Values estimated by a neural network for real and hypothetical materials (not calculations)

ML-r2SCAN+rVV10 run on perovskite CaSnO₃(001) on top of AlP(110) (remark: this method failed a lab check) finished: W_sep = 2.14 J m⁻²
ML-r2SCAN+rVV10 run on Cs3NbAl4In2Sn2 (Pm), (12-1) surface finished: specific surface energy = 0.50 J m⁻²
ML-r²SCAN run on Ta-Nb-W-Re compound Ta₂Nb₂WRe₃ (Pn3̄m, #224) finished: ħω_p = 5.63 eV
ML-r²SCAN run on glassy 67Al₂O₃·27Y₂O₃·6In₂O₃ (remark: a learned potential made the glass) finished: total dielectric constant (electronic + ionic) = 11.7
ML-r²SCAN run on fcc platinum, dilute limit of Cu doping finished: enthalpy of dissolution of the solute from its elemental form = -0.45 eV
ML-HSE06 + SOC run on Zn0.6875Cd0.3125S/In0.5Al0.3125Ga0.1875P on Si(110) (remark: this method failed a lab check) finished: valence band offset of Zn₀.₆₈₇₅Cd₀.₃₁₂₅S with respect to In₀.₅Al₀.₃₁₂₅Ga₀.₁₈₇₅P = -1.02 eV
ML-r2SCAN+rVV10 run on glassy Si₀.₈₈Y₀.₁₂O₁.₆₃₇N₀.₂₀₂ (remark: a learned potential made the glass) finished: E-modulus = 84 GPa
ML-r2SCAN+U and HSE06 run on As2 Co1 Mg1 O7 (R3̄m, #166) finished: optical permittivity ε_opt = 3.17
ML-r²SCAN run on Au1 Ba2 Bi2 La1 O12 Ti2 (F4̄3m, #216), (211) slab finished: specific surface energy = 0.86 J m⁻²
ML-r2SCAN+rVV10 with HSE06 band edges run on Fm-3m Ca(111) on P-3m1 CaMg2Sb2(10-11) (remark: this method failed a lab check) finished: Φ_Bn = 0.21 eV
ML-r2SCAN+rVV10 with HSE06 band edges run on RbErO₂(0001) on top of TlInSe₂(100) (remark: 4f levels left out) finished: valence band offset of RbErO₂ with respect to TlInSe₂ = 0.73 eV
ML-r2SCAN+rVV10 run on Ti₂CCl₂–ML ZrS₃ interface finished: unrelaxed work of adhesion = 0.28 J m⁻²
ML-r²SCAN run on yttrium disilicate (Y₂Si₂O₇) (C2/m, #12), (110) slab finished: specific surface energy = 1.10 J m⁻²
ML-r²SCAN run on glassy Zr₄₇As₁₂Se₂₈S₁₃ (remark: a learned potential made the glass) finished: total dielectric constant (electronic + ionic) = 20.3
ML-r²SCAN run on Zn4Ga4Y (C2/m) finished: heat of formation = -0.20 eV/atom
ML-r2SCAN+rVV10 run on graphite–ML GaS interface finished: unrelaxed work of adhesion = 0.28 J m⁻²
ML-r²SCAN run on lanthanum oxyselenide (La₂O₂Se) (P6₃/mmc, #194) finished: heat of formation = -3.39 eV/atom
ML-r²SCAN run on MgNb4O11 (P6322) finished: electron effective mass = 2.9 m_0
ML-r2SCAN+rVV10 run on amorphous Al69Ni31 oxide (remark: a learned potential made the glass) finished: energy of formation from the elements = -2.84 eV/atom
ML-HSE06 run on Y6WO12 (R-3) finished: total (electronic + ionic) dielectric constant = 21.9
ML-r²SCAN run on Lu₂HfSe₅ (lutetium hafnium selenide) (C2/m, #12), (100) slab finished: E_vac − E_VBM = 5.98 eV
ML-r²SCAN run on H2 N1 Pa1 (Pmmn, #59) finished: G = 82 GPa
ML-HSE06 run on Zn2TeSe (I-42d), Ir on Zn's site (remark: further charges may be stable) finished: (0/+) level relative to the valence band maximum = 0.48 eV
ML-HSE06 run on Ca3AsCl3 (Pm-3m) finished: estimated energy band gap = 2.71 eV